Rough figures, taken from calculations and perturbed at random.

Using approximate HSE06, we find that the energy relative to the main interface site (in place of Ga, in the fourth atomic layer of GaSb) for Sc substituting for Ga at the InAs/GaSb(001) heterointerface (2D concentration of 1.33×10¹⁴ atoms per cm²) is about 0.09 eV.
The predicted energy relative to the main interface site (as an interstitial, in the interface) for the GaAs/Ge(110) heterojunction with Li incorporated interstitially at the interface (2D concentration of 1.46×10¹⁴ atoms per cm²), using approximate HSE06, is 0.0 eV.
Our approximate r2SCAN estimate of the energy relative to the main interface site (in place of Si, in the second atomic layer of Si0.5Ge0.5) for the Si$_{0.5}$Ge$_{0.5}$/Si(111) heterostructure with an interfacial Ge or Si atom replaced by Al (2D concentration of 1.95×10¹⁴ atoms per cm²) (remark: the alloy is an ordered stand-in) is 0.0 eV.
In approximate r2SCAN, the energy relative to the main interface site (as an interstitial, in the interior of Si0.5Ge0.5) associated with H as an interstitial at the interface of Si0.5Ge0.5 on Ge(001) (1.55×10¹⁴ per cm²) (remark: the alloy is an ordered stand-in) is about -0.1 eV.
Question: For substitutional Mg on Ge or Si sites at the Ge/Si(110) interface (2D concentration of 1.59×10¹⁴ atoms per cm²), what is the energy relative to the main interface site (in place of Ge, in the interior of Ge) in approximate HSE06? Answer: -0.05 eV.
Based on approximate r2SCAN, the energy relative to the main interface site (in place of Si, in the first atomic layer of Si) for substitutional S on Ge or Si sites at the Ge/Si(110) interface (2D concentration of 1.59×10¹⁴ atoms per cm²) is estimated at 0.13 eV.
The approximate HSE06 prediction for the energy relative to the main interface site (in place of Si, in the second atomic layer of Si0.5Ge0.5) of Tl in place of Ge or Si at the interface of Si0.5Ge0.5 on Si(001) (1.69×10¹⁴ per cm²) (remark: the alloy is an ordered stand-in) is about 0.03 eV.
This section concerns lead replacing germanium or silicon at the interface between the Ge layer and the Si$_{0.25}$Ge$_{0.75}$(001) substrate (2D concentration of 1.59×10¹⁴ atoms per cm²) (remark: the alloy is an ordered stand-in), whose energy relative to the main interface site (in place of Ge, in the second atomic layer of Ge) in approximate r2SCAN is -0.03 eV.
Note that the approximate HSE06 energy relative to the main interface site (in place of Ga, in the fourth atomic layer of In0.5Ga0.5P) for manganese incorporated on aluminum, gallium or indium sites at the interface between In$_{0.5}$Al$_{0.5}$P and the In$_{0.5}$Ga$_{0.5}$P(001) substrate (2D concentration of 1.55×10¹⁴ atoms per cm²) is -0.1 eV.
For the energy relative to the main interface site (in place of Ge, in the second atomic layer of Ge) for Be in place of Ge at the interface of GaAs on Ge(001) (1.55×10¹⁴ per cm²), the approximate r2SCAN value is about 0.7 eV.
The table lists the approximate r2SCAN energy relative to the main interface site (in place of Ge, in the interior of Ge) for substitutional Tl on Ge or Si sites at the Ge/Si(001) interface (2D concentration of 1.69×10¹⁴ atoms per cm²) as about -0.05 eV.
Question: For Te substituting for N at the Al$_{0.25}$Ga$_{0.75}$N/GaN(0001) heterointerface (2D concentration of 2.85×10¹⁴ atoms per cm²), what is the energy relative to the main interface site (in place of N, in the second atomic layer of GaN) in approximate r2SCAN? Answer: about 0.05 eV.
The approximate r2SCAN value of the energy relative to the main interface site (in place of Si, in the third atomic layer of Si) for B in place of Ge or Si at the interface of Si0.75Ge0.25 on Si(110) (1.19×10¹⁴ per cm²) (remark: the alloy is an ordered stand-in) is 0.05 eV.
As for substitutional Ga on Ge or Si sites at the Ge/Si(110) interface (2D concentration of 1.59×10¹⁴ atoms per cm²), the energy relative to the main interface site (in place of Ge, in the first atomic layer of Ge) with approximate r2SCAN comes out at about 0.09 eV.
Property: energy relative to the main interface site (as an interstitial, in the interface); system: interstitial Li at the Ge/Si$_{0.25}$Ge$_{0.75}$(001) interface (2D concentration of 1.59×10¹⁴ atoms per cm²) (remark: the alloy is an ordered stand-in); approximate HSE06 value: about -0.02 eV.
Checked the approximate HSE06 energy relative to the main interface site (in place of Ge, in the interior of Ge) for substitutional Se on Ge or Si sites at the Ge/Si(111) interface (2D concentration of 1.95×10¹⁴ atoms per cm²) and got 0.17 eV.
In approximate r2SCAN, the energy relative to the main interface site (in place of Ge, in the interior of Ge) associated with substitutional Be on Ge or Si sites at the Ge/Si(111) interface (2D concentration of 1.95×10¹⁴ atoms per cm²) is -0.12 eV.
